# Learned estimates of DFT results for materials that may not exist (not calculations)

ML-HSE06 with spin–orbit coupling run on In0.25Al0.5Ga0.25Sb/Zn0.25Cd0.5Mg0.25Se (substrate: GaSb(001)) (remark: this method failed a lab check) finished: conduction band lineup (Zn0.25Cd0.5Mg0.25Se measured from In0.25Al0.5Ga0.25Sb) = -0.78 eV